ML estimates for known or invented materials (not calculations)

When the (011) surface of Ni4Pd5 (space group Immm) is calculated with ML-r2SCAN+rVV10, the workfunction is 4.70 eV. When the (0001) surface of YTi2O (space group P6_3/mmc) is calculated with ML-r2SCAN+rVV10, the workfunction is 3.81 eV. When the (301) surface of Rh4Hf (space group I4/m) is calculated with ML-r2SCAN, the workfunction is 4.56 eV. We ran ML-r2SCAN on the (20-21) surface of ZrRhAl (space group P-62m) and found that its workfunction is 4.08 eV.